Output of a DFT surrogate for real and hypothetical materials.

Fr2Cs2Pa3NbO12 in Im-3m, #229 was studied in ML-DFT-HSE06, where its estimated band gap equals 4.23 eV.
NaLi2Mg6Al3Te12 in P1, #1 was studied in ML-DFT-HSE06, where its estimated band gap equals 3.23 eV.
Within ML-DFT-HSE06, CsCuZrTe3 in Cmcm, #63 is found to have an estimated band gap of 0.17 eV.
Mg2Nb2O7 in C2/m, #12 was studied in ML-G0W0 with spin-orbit coupling, where its estimated band gap equals 5.85 eV.